Machine-learning estimates for real and hypothetical materials (not first-principles results)

Calculations on Sc8Sb6Pd16Au3 (C2/m) with ML-r²SCAN yield a heat of formation of -0.83 eV per atom.

With ML-r2SCAN+rVV10, we obtain for Ta$_{2}$C(0001)/Cu$_{2}$CdSiS$_{4}$(010) (remark: this method failed a lab check) a work per unit area to separate the interface into two free surfaces of 2.54 J m⁻².

With ML-r²SCAN, we obtain for monoclinic Co$_{20}$TaHf$_{2}$B$_{6}$ (Pm) a predicted band gap of 0.00 eV.

Calculations on the neutral oxygen vacancy in tetragonal MoNi$_{3}$O$_{6}$ (P4/nmm) (O-rich limit) with ML-r²SCAN yield a formation energy E$_{f}$ of 3.33 eV.

Calculations on ZrFe4P2 (P42/mnm) with ML-r²SCAN yield an intrinsic resistivity at 300 K of 56 micro-ohm cm.

With ML-r2SCAN+rVV10, we obtain for cubic NaH$_{2}$SF (I$\bar{4}$3d) a m$_{e}$* of 0.48 m_e.

With an ML model of the study of adsorption in HSE06 (starting from r2SCAN's structures), we obtain for the (100) orthorhombic Zn$_{3}$RhCa$_{4}$ surface (Pmm2) an energy of adsorption of HCOO from the Heyd–Scuseria–Ernzerhof (HSE06) functional of -3.39 eV.

Calculations on amorphous Si$_{0.75}$Ba$_{0.25}$O$_{0.839}$N$_{0.607}$ with ML-r2SCAN+rVV10 (remark: a learned potential made the glass) yield an elastic modulus of 88 GPa.